Surrogate-model predictions

At the ML-r²SCAN+rVV10 level, CaSO₄(001) covered by CuInO₂(112̄0) shows a work of separation (WoS) of 0.48 J m⁻².
At the ML-r²SCAN+rVV10 level, Fe(111) covered by Nb₂Se₃(101̄) shows a work of separation (WoS) of 1.64 J m⁻².
According to ML-r²SCAN+rVV10, hexagonal MoTe₂(0001) covered by ThSiO₄(100) has a work of separation (WoS) of 0.4 J m⁻².
At the ML-r²SCAN+rVV10 level, Pm-3m HfRu(110) on Pm-3m Cu3Au(110) shows a work of separation (WoS) of 3.74 J m⁻².
At the ML-r²SCAN+rVV10 level, P-3m1 PtTe2(0001) on R-3m Ti8C5(0001) shows a work of separation (WoS) of 2.63 J m⁻².
According to ML-r²SCAN+rVV10, SrCaGe(001) covered by MoP(101̄0) (remark: this method failed a lab check: work of separation) has a work of separation (WoS) of 1.74 J m⁻².
At the ML-r²SCAN+rVV10 level, Al(100) covered by RuB₂(100) shows a work of separation (WoS) of 2.78 J m⁻².
At the ML-r²SCAN+rVV10 level, BaO(100) covered by Ta₂GaC(0001) (remark: this method failed a lab check: work of separation) shows a work of separation (WoS) of 1.3 J m⁻².
At the ML-r²SCAN+rVV10 level, Ag₂BaSnS₄(100) covered by Cu₃Al(100) (remark: this method failed a lab check: work of separation) shows a work of separation (WoS) of 1.14 J m⁻².
According to ML-r²SCAN+rVV10, ScSb(100) covered by PaIr₃(111) has a work of separation (WoS) of 2.47 J m⁻².
According to ML-r²SCAN+rVV10, P63/mmc Ti3Al(10-10) on P-6m2 MoC(10-10) has a work of separation (WoS) of 5.37 J m⁻².
At the ML-r²SCAN+rVV10 level, ZnSnP₂(110) covered by LaScO₃(100) shows a work of separation (WoS) of 1.3 J m⁻².
According to ML-r²SCAN+rVV10, P63/mmc Be(10-10) on Cmcm Hf3AlN(010) has a work of separation (WoS) of 3.86 J m⁻².
At the ML-r²SCAN+rVV10 level, the CuAu(101)/zinc blende-type SiC(110) interface (remark: this method failed its lab check) shows an interfacial cleavage energy of 2.51 J m⁻².
At the ML-r²SCAN+rVV10 level, Ca₂Ge(011) covered by YbIn(110) (remark: this method failed a lab check: work of separation) shows a work of separation (WoS) of 1.35 J m⁻².
According to ML-r²SCAN+rVV10, β-Co(111) covered by Pd₄S(001) has a work of separation (WoS) of 3.27 J m⁻².
At the ML-r²SCAN+rVV10 level, Fm-3m ScB12(110) on Fm-3m ZrB12(110) shows a work of separation (WoS) of 6.03 J m⁻².
According to ML-r²SCAN+rVV10, P42/nmc Nb4O5(201) on Fm-3m ZrO2(111) (remark: this method failed a lab check: work of separation) has a work of separation (WoS) of 1.41 J m⁻².
At the ML-r²SCAN+rVV10 level, P42/mnm MgTa2O6(100) on Fm-3m Rb2O(100) shows a work of separation (WoS) of 0.58 J m⁻².
According to ML-r²SCAN+rVV10, AlGaAs₂(112) [zincblende (110)] covered by Mo(100) (remark: this method failed a lab check: work of separation) has a work of separation (WoS) of 3.26 J m⁻².
At the ML-r²SCAN+rVV10 level, IrSi(011) covered by TaO₂(110) shows a work of separation (WoS) of 1.67 J m⁻².
According to ML-r²SCAN+rVV10, NaLuS₂(101̄4) covered by Pa(101) (remark: this method failed a lab check: work of separation) has a work of separation (WoS) of 1.38 J m⁻².
At the ML-r²SCAN+rVV10 level, Cmcm Nb2B3(010) on F-43m ZnSe(110) (remark: this method failed a lab check: work of separation) shows a work of separation (WoS) of 2.03 J m⁻².
At the ML-r²SCAN+rVV10 level, NaBiO₃(0001) covered by SrHg(100) (remark: this method failed a lab check: work of separation) shows a work of separation (WoS) of 3.86 J m⁻².
At the ML-r²SCAN+rVV10 level, Li₂Se(110) covered by NiSi(111) (remark: this method failed a lab check: work of separation) shows a work of separation (WoS) of 1.29 J m⁻².
According to ML-r²SCAN+rVV10, Pd(110) covered by FeB(110) has a work of separation (WoS) of 3.85 J m⁻².
At the ML-r²SCAN+rVV10 level, In(101) covered by TiSi₂(010) (Cmcm) shows a work of separation (WoS) of 2.01 J m⁻².
According to ML-r²SCAN+rVV10, P63/mmc Re(10-10) on R-3m TlBiS2(10-14) (remark: this method failed a lab check: work of separation) has a work of separation (WoS) of 2.42 J m⁻².
At the ML-r²SCAN+rVV10 level, PtCoO₂(011̄2) covered by monoclinic MoTe₂(001) shows a work of separation (WoS) of 0.82 J m⁻².
At the ML-r²SCAN+rVV10 level, hexagonal MoS₂(0001) covered by FePt(001) (remark: this method failed a lab check: work of separation) shows a work of separation (WoS) of 1.79 J m⁻².
According to ML-r²SCAN+rVV10, Tl₂PtCl₆(110) covered by PrH₂(111) (remark: this method failed a lab check: work of separation) has a work of separation (WoS) of 1.59 J m⁻².
According to ML-r²SCAN+rVV10, ilmenite-type CaSnO₃(0001) covered by CaMg₂Bi₂(0001) has a work of separation (WoS) of 1 J m⁻².